Surrogate-model predictions

{"formula": "alpha-quartz SiO2", "case": "Ca–Sn complex (Ca_Si–Sn_Si)", "xc": "surrogate HSE06 hybrid DFT", "pairing energy for EF = Ev + Eg/2 (> 0 is attractive) [eV]": 0.02}
{"formula": "monoclinic HfO2", "sg": "P21/c, no. 14", "case": "B–In complex (B_Hf–In_Hf)", "xc": "ML-estimated HSE06 hybrid DFT", "pairing energy for B_Hf^+1 + In_Hf^0 → (B_Hf-In_Hf)^+1 (> 0 is attractive) [eV]": 1.32}
{"formula": "wurtzite GaN", "sg": "P63mc, no. 186", "case": "As–Mo complex (As_N–Mo_Ga)", "xc": "surrogate HSE06 hybrid DFT", "pairing energy for neutral defects (> 0 is attractive) [eV]": 0.55}
{"formula": "3C-SiC", "sg": "F-43m", "case": "interstitial Li next to interstitial Li", "xc": "surrogate HSE06 hybrid DFT", "pairing energy for p-type limit, EF = Ev (> 0 is attractive) [eV]": -0.29}